A fitted model's guesses for known or invented materials

ML-r2SCAN+rVV10 with HSE06 band edges run on single-layer α-In2Se3 (tetrahedral In down) contacted by Y(0001) (remark: this method failed a lab check) finished: n-type SBH = 0.39 eV
ML-r2SCAN run on Mg5Hg4Te3S5O (P-4m2) finished: electronic contribution to the dielectric constant from r2SCAN = 6.72